{"formula": "Sr6Cl16N", "sg": "#229", "xc": "ML-r2SCAN", "estimated band-gap energy [eV]": 0.0}
{"formula": "Al2PdNi5", "sg": "#123", "xc": "ML-r2SCAN", "estimated band-gap energy [eV]": 0.0}
{"formula": "LiHgGaF6", "sg": "Cc", "xc": "ML-r2SCAN", "estimated band-gap energy [eV]": 3.2}
{"formula": "In2Ba3Sb4", "sg": "#15", "xc": "ML-r2SCAN+rVV10", "estimated band-gap energy [eV]": 0.7}
{"formula": "HfTaH40C22O4", "sg": "#5", "xc": "ML-r2SCAN+rVV10", "estimated band-gap energy [eV]": 1.1}
{"formula": "CrCeCsO4", "sg": "#74", "xc": "ML-r2SCAN+U", "estimated band-gap energy [eV]": 1.4}
{"formula": "C11H10MoNO4Pt", "sg": "P-1", "xc": "ML-r2SCAN", "estimated band-gap energy [eV]": 1.9}
{"formula": "C12H10I3N2Sn", "sg": "P-1", "xc": "ML-r2SCAN+rVV10", "estimated band-gap energy [eV]": 1.3}